# Properties predicted by machine learning (not simulated directly)

ML-r2SCAN run on Ga₂Rh₃Hf₂ [R3m, no. 160], neutral vacant gallium site, at the Ga-rich extreme finished: E_form = 2.21 eV
ML-r2SCAN+rVV10 run on γ-MoTe₂, neutral vacant tellurium site, at the Te-rich extreme finished: E_form = 2.41 eV